Rough figures, taken from calculations and perturbed at random

monoclinic HfO₂ in P2₁/c, #14, C_O–Nb_Hf / approximate HSE06 / binding energy (> 0 is attractive) for C_O³⁺ + Nb_Hf⁺ → (C_O–Nb_Hf)⁴⁺ -0.36 eV
cubic GaAs, Cu_Ga–Zn_Ga / approximate HSE06 / binding energy (> 0 is attractive) for neutral pair from neutral constituents 0.2 eV
Si-I, As_Si–Ge_Si / approximate HSE06 / binding energy (> 0 is attractive) for neutral pair from neutral constituents 0.22 eV
zincblende ZnTe, Cl_Te–N_Te / approximate HSE06 / binding energy (> 0 is attractive) for neutral pair from neutral constituents 2.64 eV
zincblende InP in F4̄3m, #216, C_P–P_In / approximate HSE06 / binding energy (> 0 is attractive) for p-type limit, EF = Ev 0.82 eV
monoclinic ZrO₂, Al_Zr–Y_Zr / approximate HSE06 / binding energy (> 0 is attractive) for Al_Zr⁻ + Y_Zr⁻ → (Al_Zr–Y_Zr)²⁻ 0.22 eV
4H-SiC in P63mc, Be on Si's site next to interstitial F / approximate HSE06 (remark: the host may rearrange around Be_Si–F_i(+1); Be_Si–F_i can rearrange into a lower defect) / binding energy (> 0 is attractive) for Be_Si⁰ + Fᵢ⁺ → (Be_Si–Fᵢ)⁺ 2.54 eV
wurtzite GaN in P6₃mc, #186, Be_Ga–Cd_Ga / approximate HSE06 / binding energy (> 0 is attractive) for neutral pair from neutral constituents -0.27 eV
HfZrO₄ in Pc, #7, La_Hf–W_Hf, chemically ordered alloy / approximate HSE06 / binding energy (> 0 is attractive) for La_Hf⁻ + W_Hf⁻ → (La_Hf–W_Hf)²⁻ -0.01 eV
bixbyite In2O3 in Ia-3, C on O's site next to Ga on In's site / approximate HSE06 / binding energy (> 0 is attractive) for neutral pair from neutral constituents 1.26 eV
tetragonal SrTiO3 in I4/mcm, La on Sr's site next to a vacancy of O / approximate HSE06 (remark: sensitive to the host's soft mode; the perfect host can distort, which the reference lacks) / binding energy (> 0 is attractive) for neutral pair from neutral constituents 0.05 eV
hafnon (HfSiO₄), Al_Si–Si_Hf / approximate HSE06 (remark: Al_Si–Si_Hf can rearrange into a lower defect) / binding energy (> 0 is attractive) for Al_Si⁻ + Si_Hf⁻ → (Al_Si–Si_Hf)²⁻ -0.03 eV
hexagonal La2O3 in P-3m1, Sr on La's site next to interstitial H / approximate HSE06 (remark: the host may rearrange around Sr_La–H_i(+1)) / binding energy (> 0 is attractive) for Sr_La⁰ + Hᵢ⁺ → (Sr_La–Hᵢ)⁺ 0.11 eV
α-Al₂O₃, Ge_Al–Si_Al / approximate HSE06 / binding energy (> 0 is attractive) for Ge_Al⁺ + Si_Al⁺ → (Ge_Al–Si_Al)²⁺ -0.32 eV
InGaZnO₄ in P2/m, #10, Hf_In–Oᵢ, chemically ordered alloy / approximate HSE06 / binding energy (> 0 is attractive) for n-type limit, EF = Ec 1.2 eV
diamond-cubic Ge, N_Ge–Fᵢ / approximate HSE06 / binding energy (> 0 is attractive) for N_Ge⁺ + Fᵢ⁻ → (N_Ge–Fᵢ)⁰ 1.44 eV
C in Fd-3m, As on C's site next to As on C's site / approximate HSE06 (remark: As_C–As_C(-1) has rearranged away from the named sites; the host may rearrange around As_C–As_C(-1); As_C–As_C(-1) may not be converged) / binding energy (> 0 is attractive) for As_C⁰ + As_C⁰ + e⁻ → (As_C–As_C)⁻ 1.76 eV
quartz (SiO₂) in P3₂21, #154, Ge_Si–Sn_Si / approximate HSE06 / binding energy (> 0 is attractive) for Ge_Si⁰ + Sn_Si⁰ → (Ge_Si–Sn_Si)⁰ -0.07 eV
wurtzite AlN, Be_Al–Mg_Al / approximate HSE06 / binding energy (> 0 is attractive) for Be_Al⁰ + Mg_Al⁻ → (Be_Al–Mg_Al)⁻ 0.24 eV
h-BN, Hᵢ–Hᵢ / approximate HSE06 / binding energy (> 0 is attractive) for Hᵢ⁻ + Hᵢ⁻ → (Hᵢ–Hᵢ)²⁻ -0.73 eV
bixbyite Sc₂O₃, Al_Sc–Hᵢ / approximate HSE06 / binding energy (> 0 is attractive) for Al_Sc⁰ + Hᵢ⁺ → (Al_Sc–Hᵢ)⁺ 0.01 eV
beta-Si₃N₄ in P6₃/m, #176, C_N–Hᵢ / approximate HSE06 / binding energy (> 0 is attractive) for C_N⁻ + Hᵢ⁻ → (C_N–Hᵢ)²⁻ -0.53 eV
2H-WSe₂, Nb_W–V_W / approximate HSE06 / binding energy (> 0 is attractive) for Nb_W⁻ + V_W⁰ → (Nb_W–V_W)⁻ -0.09 eV
B1 MgO, Na_Mg–Na_Mg / approximate HSE06 / binding energy (> 0 is attractive) for Na_Mg⁻ + Na_Mg⁰ → (Na_Mg–Na_Mg)⁻ 0.11 eV